Estimates only: a machine-learned model predicted what each named method would give, and no value below is a calculation or measurement. Some random noise has been added.

Note on a Pt interstitial next to a Co interstitial in rhombohedral LaAlO₃: pairing energy for neutral defects (energy released on pairing) with estimated HSE06 is about 1.0 eV.
For F on C's site next to interstitial Co in 4H-SiC (P63mc), the binding energy (positive if they attract) (between neutral defects) at the estimated HSE06 level of theory is 3.22 eV.
Going by estimated HSE06, the binding energy (neutral pair relative to its separate neutral parts, positive if bound) for the Te-on-Se substitution and an added Zr atom on top of the layer side by side in 1L-MoSe$_2$ should be about 0.82 eV.
The value we adopt for the estimated HSE06 E_bind (isolated defects minus complex) for neutral pair from neutral constituents of the Ru interstitial adjacent to a Mg-for-B substitution in zinc-blende BAs is 2.64 eV.
The estimated HSE06 complex binding energy for neutral pair from neutral constituents (positive = bound) for Au on Al's site next to Co on Al's site in wurtzite AlN (P63mc) is 1.76 eV.
System: a defect pair of the In vacancy and Sb substituting for P in zinc-blende indium monophosphide (F-43m); functional: estimated HSE06; binding energy Eb for neutral defects (positive = bound): about 1.1 eV.
We consider Co on Ge's site next to interstitial Ag in rutile GeO2 (P42/mnm), for which the estimated HSE06 binding energy (positive if they attract) (between neutral defects) is 3.2 eV.
When the S_O-Al_i associate in tetragonal GeO2 is treated with estimated HSE06, the binding energy of the complex for neutral defects (> 0 is attractive) is 0.0 eV.
Checked the estimated HSE06 pair dissociation energy (energy needed to split the neutral pair into isolated neutral defects) for a pair of adjacent defects in 1L-MoSe$_2$ comprising P on the Se sublattice and an adsorbed Ti atom and got 1.8 eV.
For the binding energy of the complex for neutral defects (energy released on pairing) of an O–Ta defect pair (O_i–Ta_In) in IGZO (P2/m, alloy in an ordered configuration), estimated HSE06 yields 2.0 eV.
Here the binding energy (positive if they attract) (between neutral defects) for Ba on Si's site next to interstitial Sc in beta-Si3N4 (P63/m) is given by estimated HSE06 as 5.21 eV.
Estimated HSE06 Eb (neutral pair from neutral constituents, positive means attraction) for a pair made of a substitutional chlorine impurity at the antimony site and a substitutional bismuth impurity at the antimony site in GaSb: about 0.19 eV.
The pairing energy (energy released on pairing) for neutral defects obtained with estimated HSE06 for Br on O's site next to Sb on O's site in wurtzite ZnO (P63mc) is 1.2 eV.
The short answer is that the estimated HSE06 pair binding energy (energy of the isolated neutral defects minus that of the neutral pair) for one Na atom in place of a host Mo atom in the first coordination shell of Fe on the Mo sublattice in 1L-MoSe$_2$ is about 0.84 eV.
